Machine-learning estimates, not calculations

We ran surrogate r²SCAN+rVV10 on a film of tetragonal TiAl₃(001) on C15 HfMo₂(100) and found that its separation work is 4.36 J m-2.
We ran surrogate r²SCAN+rVV10 on P63/m Ti3Se4(10-10) on Fm-3m Ir(111) and found that its separation work is 2.48 J m-2.
When a film of tetragonal TlInSe₂(110) on trigonal CaZn₂As₂(101̄1) is calculated with surrogate r²SCAN+rVV10, the separation work is 0.52 J m-2.
We ran surrogate r²SCAN+rVV10 on a film of anti-ThCr2Si2-type Gd₂BiO₂(101) on L12 NbRh₃(100) and found that its separation work is 2.35 J m-2.